Surrogate-model predictions

Formula & Case & Method & Remark & Transition level for -2/-3 relative to the VBM [eV] \\
\hline
polar orthorhombic HfO2 & Mg on Hf's site next to W on Hf's site & ML-HSE06 & shallow levels aren't counted & 5.12 \\